Estimated by a model fitted to DFT

Task: estimate the surrogate r²SCAN+rVV10 result for the cubic YPd₃(100)/monoclinic MoO₂(010) interface.
Answer: work of separation 2.17 J/m²

Q: What does surrogate r²SCAN+rVV10 give for the orthorhombic WTe₂(001)/monoclinic Ni₅Ge₃(100) interface?
A: The work of separation is 1.16 J/m².

Task: estimate the surrogate r²SCAN+rVV10 result for the orthorhombic Pd₃B(001)/hexagonal Re(101̄1) interface.
Answer: work of separation 4.6 J/m²

Q: What does surrogate r²SCAN+rVV10 give for the orthorhombic V₂MoO₈(010)/monoclinic As₂Te₃(001) interface?
A: The work of separation is 0.65 J/m².

Q: What does surrogate r²SCAN+rVV10 give for the tetragonal WSi₂(001)/cubic TiPtSn(110) interface (remark: this method failed a lab check: work of separation)?
A: The work of separation is 2.97 J/m².

Q: What does surrogate r²SCAN+rVV10 give for the hexagonal YSi₂(112̄0)/tetragonal MoO₂(100) interface?
A: The work of separation is 1.09 J/m².

Q: What does surrogate r²SCAN+rVV10 give for the face-centered cubic Au(111)/α-SrTa₂O₆(100) interface (remark: this method failed a lab check: work of separation)?
A: The work of separation is 0.6 J/m².

Task: estimate the surrogate r²SCAN+rVV10 result for the face-centered cubic Au(110)/monoclinic Nb₂Se(001) interface.
Answer: work of separation 1.43 J/m²

Task: estimate the surrogate r²SCAN+rVV10 result for Im-3m Nb(110) on Pm-3n Nb3Pt(110).
Answer: work of separation 4.48 J/m²

Q: What does surrogate r²SCAN+rVV10 give for Pm-3m TmIn3(110) on P4mm BaTiO3(110) (remark: this method failed a lab check: work of separation)?
A: The work of separation is 1.42 J/m².

Task: estimate the surrogate r²SCAN+rVV10 result for the tetragonal TaAs(103)/hexagonal MgB₂(101̄1) interface.
Answer: work of separation 1.82 J/m²

Task: estimate the surrogate r²SCAN+rVV10 result for the monoclinic Pt₃Si(110)/cubic Ca(100) interface.
Answer: work of separation 2.9 J/m²

Task: estimate the surrogate r²SCAN+rVV10 result for TiAl(101) on Ta2B(101) (CuAl2 structure) (remark: this method has passed no lab check, and failed one on pairs that react).
Answer: work of separation 3.94 J/m²

Q: What does surrogate r²SCAN+rVV10 give for Pm-3m TiRu(111) on Fd-3m LuIr2(100)?
A: The work of separation is 4.52 J/m².

Q: What does surrogate r²SCAN+rVV10 give for the orthorhombic BaPd(111)/tetragonal Ni₃P(100) interface?
A: The work of separation is 2.32 J/m².

Task: estimate the surrogate r²SCAN+rVV10 result for Cmcm YGe3(010) on P4/nmm LaCuOS(102) (remark: this method failed a lab check: work of separation).
Answer: work of separation 1.65 J/m²